Calculated results with some random noise added

A pair made of a lanthanum substitutional on hafnium and an interstitial fluorine atom in monoclinic HfO₂ (P2₁/c, monoclinic) was studied in approximate hybrid DFT (HSE06) (remark: the host may rearrange around La_Hf–F_i(0); the host may rearrange around F_i(0); F_i can rearrange into a lower defect), where its binding energy (positive if they attract) (La_Hf(0) + F_i(0) → La_Hf–F_i(0)) equals 2.2 eV.